Properties predicted by machine learning for possibly hypothetical materials:

compound & space group & functional & largest principal value of ω$_p$ [eV] \\
\hline
HgB$_6$Si$_2$ & P-62m, hexagonal & ML-r²SCAN & 5.97 \\
AcIr$_2$Al$_5$ & Immm, orthorhombic & ML-r2SCAN+rVV10 & 5.50 \\